Estimated by a model fitted to DFT

According to surrogate DFT-HSE06, Te on the O site next to As on the O site in β-Ga2O3 (C2/m) (remark: shallow levels aren't counted) has a trap level E_t − E_v (+1/+3) of 1.72 eV.
At the estimated DFT-HSE06 level, Ta on the Zn site next to Si on the Zn site in wurtzite ZnO (remark: shallow levels aren't counted) shows a trap level E_t − E_v (+4/+5) of 1.23 eV.
According to ML-predicted DFT-HSE06, an O interstitial next to Br on the O site in polar orthorhombic HfO2 (Pca2_1) (remark: shallow levels aren't counted) has a trap level E_t − E_v (−1/+1) of 2.1 eV.
According to ML-estimated DFT-HSE06, a C interstitial next to Ti on the Si site in 4H-SiC (remark: shallow levels aren't counted) has a trap level E_t − E_v (−2/−1) of 2.74 eV.
According to ML-predicted DFT-HSE06, Li on Be's site next to interstitial Cl in wurtzite BeO (P63mc) (remark: shallow levels aren't counted) has a trap level E_t − E_v (−1/0) of 5.8 eV.
According to estimated DFT-HSE06, an O interstitial next to Sn on the Zr site in baddeleyite (ZrO2) (remark: shallow levels aren't counted) has a trap level E_t − E_v (+1/+2) of 1.02 eV.
At the surrogate DFT-HSE06 level, a substitutional Mo impurity next to a substitutional In impurity in diamond cubic Si (remark: shallow levels aren't counted) shows a trap level E_t − E_v (0/+1) of 0.97 eV.